These calculated values have been blurred a little, so none is exact

Calculations on vanadium on the silicon site next to a carbon-on-silicon antisite in 4H-SiC with approximate hybrid DFT (HSE06) yield a charge-state transition level (+1/0) under the CBM of 2.54 eV.

Calculations on N on As's site next to a vacancy of As in zinc-blende GaAs with approximate HSE06 (remark: N_As–v_As can rearrange into a lower defect; v_As can rearrange into a lower defect) yield a fixed-charge binding energy (q = +1) of 0.28 eV.

With approximate HSE06, we obtain for a nearest-neighbor pair of an O interstitial and a H_i interstitial in β-Ga2O3 a complex binding energy, H_i(+1) + O_i(+1) → H_i–O_i(+2) of -0.5 eV.

With approximate HSE06, we obtain for the Sr_Zr-Ta_Zr complex in monoclinic ZrO2 in P21/c (remark: the host may rearrange around Sr_Zr–Ta_Zr(+1); the host may rearrange around Sr_Zr(0)) an energy gain upon Sr_Zr(0) + Ta_Zr(+1) → Sr_Zr–Ta_Zr(+1) of 0.15 eV.

With approximate HSE06, we obtain for Cd on Ga's site next to Zn on Ga's site in wurtzite GaN a charge-neutral pair binding energy of 0.13 eV.

Calculations on Ag migration by the interstitial mechanism in BAs in F-43m (zinc-blende, charge +1) with approximate r2SCAN yield an activation energy for migration (in all three dimensions) of 1.67 eV.

Calculations on F substituting O and migrating via a O vacancy in charge state +1 in wurtzite BeO with approximate r2SCAN (remark: At the highest saddle the closed shell isn't the lowest electronic state) yield a migration barrier (within the (0 0 1) plane) of 5 eV.

Calculations on migration of interstitial Br in ZnTe in F-43m (zinc-blende, charge -1) with approximate r2SCAN yield a migration energy (in all three dimensions) of 1.02 eV.

With approximate HSE06, we obtain for a nearest-neighbor pair of interstitial F and a C_O substitution in bixbyite In2O3 (remark: C_O–F_i(+3) can rearrange into a lower defect; C_O–F_i(+3) may not be converged; the host may rearrange around C_O(+4); F_i can rearrange into a lower defect) an energy lowering upon pairing, C_O(+4) + F_i(-1) → C_O–F_i(+3) of 1.69 eV.

With approximate HSE06, we obtain for strontium in place of one hafnium atom beside magnesium replacing a hafnium atom in monoclinic HfO2 (remark: the host may rearrange around Mg_Hf–Sr_Hf(+1); a lower state of Mg_Hf–Sr_Hf(+1) may be missing; the host may rearrange around Mg_Hf–Sr_Hf(0)) a thermodynamic charge transition level (+1/0) from the valence band of 0.76 eV.

Calculations on Al substituting for La and one N atom in place of a host O atom side by side in hexagonal La2O3 in P-3m1 with approximate HSE06 (remark: the host may rearrange around N_O(+2)) yield an association energy for Al_La(0) + N_O(+2) → Al_La–N_O(+2) of 1.08 eV.

With approximate HSE06, we obtain for the first-neighbour pair formed by interstitial O and the H_i defect in α-quartz SiO2 (remark: H_i–O_i(-3) may not be converged; at or just beyond a band edge in HSE06) a (-1/-3) level measured from the valence band maximum of 7.94 eV.

With approximate HSE06, we obtain for B on Mg's site next to a vacancy of Mg in rock-salt MgO a neutral complex dissociation energy of 6.18 eV.

With approximate HSE06, we obtain for the Au_Si substitutional defect and the In_Si substitutional defect on neighbouring sites in diamond cubic Si in Fd-3m (remark: at or just beyond a band edge in HSE06) a ε(+2/+1) referenced to the valence band edge of 0.07 eV.

With approximate HSE06, we obtain for C in place of one O atom paired with a vacancy on the O site in α-Al2O3 a binding energy (positive if they attract) (Fermi level at mid-gap) of 1.43 eV.

Calculations on magnesium in place of one aluminum atom paired with interstitial hydrogen in wurtzite AlN in P63mc with approximate HSE06 yield a ε(0/-2) measured down from the conduction band edge of 1.83 eV.

With approximate HSE06, we obtain for H at an interstitial site and Ga occupying one Si site on neighbouring sites in zinc-blende SiGe in F-43m (an ordered alloy) a charge-conserving binding energy for Ga_Si(-1) + H_i(+1) → Ga_Si–H_i(0) of 1.02 eV.

Calculations on the interstitial Al atom carrying total charge +1 in MoS2 (bulk 2H) with approximate HSE06 yield a migration barrier (within the (0 0 1) plane) of 1.18 eV.

With approximate HSE06, we obtain for the O monovacancy directly beside substitutional Zr on the Y site in cubic Y2O3 a binding energy when E_F lies at mid-gap of -0.61 eV.

With approximate r2SCAN, we obtain for interstitial Cu atoms carrying total charge +2 in Sc2O3 in Ia-3 (bixbyite, unpaired electrons: 1) a hopping barrier for long-range diffusion (in all three dimensions) of 0.94 eV.

Calculations on interstitial N [+3] in InGaZnO4 in P2/m (ordered crystalline) with approximate r2SCAN yield a rate-limiting migration barrier (along [0 1 0]) of 1.68 eV.

Calculations on In substituting Al and migrating via a Al vacancy [-3] in AlAs (zinc-blende) with approximate r2SCAN yield a migration barrier (in all three dimensions) of 1.54 eV.

Calculations on Ni interstitial with charge +1 in Cu2O (cuprite, unpaired electrons: 1) with approximate r2SCAN yield a rate-limiting migration barrier (in all three dimensions) of 0.48 eV.

Calculations on the nearest-neighbour pair of one Mg atom in place of a host In atom and Si on the In sublattice in zinc-blende InP with approximate HSE06 yield a pair binding energy (Mg_In(-1) + Si_In(+1) → Mg_In–Si_In(0)) of 0.29 eV.